Approximate values: calculated results with some random noise added.

System: the ZrSSe/PdSe2 vdW heterojunction; functional: approximate r²SCAN+rVV10 with HSE06 band edges; conduction band lineup (top layer measured from the bottom layer): about -1.0 eV.
Within approximate HSE06 hybrid DFT, the energy of partitioning from GaN into AlN for AlN on (0001) GaN with S substitution for N at the interface (2.85 × 10¹⁴ atoms per square centimeter) comes to about 0.51 eV.
We report the approximate r²SCAN (VASP, relaxed) electron Schottky barrier shift ΔφBn for the aluminum dopant replacing silicon at film site 1, next to 2 Ti and 4 Si atoms, in sample 6 of an amorphous Ti0.50Si0.50 contact to silicon as -0.01 eV.
The predicted φBn for the HfGe/Cd2SeTe (110) metal-semiconductor junction (remark: this method failed its lab check), using approximate r²SCAN with HSE06 band edges, is -0.3 eV.
In this work, the trap depth Ec − Et (2+/+) for the vacancy-Ga pair (V_O–Ga_Hf) in ordered Hf0.5Zr0.5O2 (Pc, ordered alloy structure) at the approximate HSE06 hybrid DFT level is about 5.0 eV.
System: the MgGeN2 (010)/MgIn2S4 (100) interface; functional: approximate r²SCAN+rVV10; work of separation (WoS): about 1.50 J m⁻².
Result for the N-B pair (N_C–B_C) in diamond (carbon), approximate HSE06 hybrid DFT level, binding energy of the complex for neutral defects (> 0 is attractive): about 5.22 eV.
Note on Al incorporated on the Si sublattice (Al_Si) in zircon-type hafnium(IV) silicate: trap depth Ec − Et (0/−) with approximate HSE06 hybrid DFT is 6.3 eV.
Note on the vacancy-Be pair (V_Ga–Be_Ga) in monoclinic gallium sesquioxide (remark: Be_Ga–v_Ga can rearrange into a lower defect): trap level Et − Ev (2−/3−) with approximate HSE06 hybrid DFT is 2.63 eV.
Using approximate r²SCAN+rVV10, we find that the interfacial cleavage energy for Au (001)/tugarinovite-type MoO2 (100) is 0.98 J m⁻².
Going by approximate r2SCAN meta-GGA, the activation energy for diffusion for diffusion of Ir-site In via Ir vacancies in Ir (iridium) should be 3.79 eV.
For a Σ3(112) grain boundary in W with B in hole 1 and Si for its tight atom, in a 2-fold cell, the E_seg per defect expected from approximate r2SCAN meta-GGA is about -0.87 eV.
The approximate HSE06 hybrid DFT energy at the top of the highest solute-atom jump for diffusion of Sn-site Sc via Sn vacancies in rutile tin(IV) oxide (5- charge state) (remark: r2SCAN's barrier changed by -0.33 eV from the smaller supercell to the larger, so it may not be converged in the cell's size; The guest and the vacancy have formal charges of one sign, so they may repel, and be kept together only by the definition) is about 2.8 eV.
